According to ML-r²SCAN+rVV10, C16H18F2O3 [P2_1] has an effective mass of a hole (m*h) of 13.6 m0.
According to ML-r²SCAN+rVV10, MgAl2Cl8 [C2/c] has an effective mass of a hole (m*h) of 8.0 m0.
At the ML-r²SCAN+rVV10 level, CsInAl2Br8 [R-3] shows an effective mass of a hole (m*h) of 4.5 m0.
According to ML-r²SCAN+rVV10, NaMnBrCl4 [C2/m] has an effective mass of a hole (m*h) of 1.84 m0.
According to ML-r²SCAN, PdHfF6 [P-31c] has an effective mass of a hole (m*h) of 28.3 m0.
According to ML-r²SCAN+rVV10, (H3O)UNbO6 [P2_1/c] has an effective mass of a hole (m*h) of 4.0 m0.
At the ML-r²SCAN+rVV10 level, Ba5Sr5Mn3Te4Se9 [Cm] shows an effective mass of a hole (m*h) of 3.9 m0.
At the ML-r²SCAN level, LiAl2SbTe2 [I-4m2] shows an effective mass of a hole (m*h) of 0.64 m0.
At the ML-r²SCAN+rVV10 level, Mg2Al2Se5 [C2] shows an effective mass of a hole (m*h) of 1.68 m0.
According to ML-r²SCAN, BaSrLaCeO6 [P-1] has an effective mass of a hole (m*h) of 3.5 m0.
At the ML-r²SCAN+rVV10 level, LiClO4·3H2O [P6_3mc] shows an effective mass of a hole (m*h) of 11.7 m0.
According to ML-r²SCAN, La3Y13O24 [P-3] has an effective mass of a hole (m*h) of 5.9 m0.
According to ML-r²SCAN, Ba4Fe2Hf2O11 [P4/mmm] has an effective mass of a hole (m*h) of 1.18 m0.
At the ML-r²SCAN+rVV10 level, CsMg2Zn2P3 [Pmmm] shows an effective mass of a hole (m*h) of 0.84 m0.
At the ML-HSE06 with spin-orbit coupling where it matters, averaged at 300 K, over all directions level, Ag2InGaTe2S2 [C2] shows an avg. mh* at the HSE06 level of 0.62 m0.
According to ML-r²SCAN+U, Co2Sn3Ge3O14 [P-1] has an effective mass of a hole (m*h) of 15.0 m0.
According to ML-r²SCAN, YTiBO5 [C2/c] has an effective mass of a hole (m*h) of 2.41 m0.
At the ML-r²SCAN level, Al3NbO6 [P-1] shows an effective mass of a hole (m*h) of 3.4 m0.
According to ML-r²SCAN, Zn2YCu3O6 [C2] has an effective mass of a hole (m*h) of 3.5 m0.
At the ML-r²SCAN level, Cs2RbInF6 [Fm-3m] shows an effective mass of a hole (m*h) of 6.9 m0.
According to ML-r²SCAN+rVV10, Se24H20O10Te2 [P-1] has an effective mass of a hole (m*h) of 3.07 m0.
At the ML-r²SCAN level, Sc2MoO5 [Pnnm] shows an effective mass of a hole (m*h) of 4.3 m0.
At the ML-r²SCAN level, Si4CF12 [I23] shows an effective mass of a hole (m*h) of 23.7 m0.
At the ML-r²SCAN+rVV10 level, Sr2Cu2CoO2Se2 [I4/mmm] shows an effective mass of a hole (m*h) of 1.32 m0.
According to ML-r²SCAN+rVV10, Cs6Rb2Be2HBr9Cl2 [P-1] has an effective mass of a hole (m*h) of 15.1 m0.
At the ML-r²SCAN level, Zn3In2Ag2F18 [C2/c] shows an effective mass of a hole (m*h) of 5.8 m0.
At the ML-r²SCAN+rVV10 level, C12H13ClN2O3 [P2_1] shows an effective mass of a hole (m*h) of 10.0 m0.
At the ML-r²SCAN+rVV10 level, C32H30Ag2N4O8 [P-1] shows an effective mass of a hole (m*h) of 9.2 m0.
At the ML-r²SCAN level, CsTl2Zn2F7 [I4/mmm] shows an effective mass of a hole (m*h) of 1.90 m0.
According to ML-r²SCAN, LiLuTeS [R3m] has an effective mass of a hole (m*h) of 0.52 m0.
According to ML-r²SCAN+rVV10, AgCuCl6 [P-1] has an effective mass of a hole (m*h) of 2.76 m0.
According to ML-r²SCAN+rVV10, Sr2Si5N8 [Pmn21] has an effective mass of a hole (m*h) of 2.01 m0.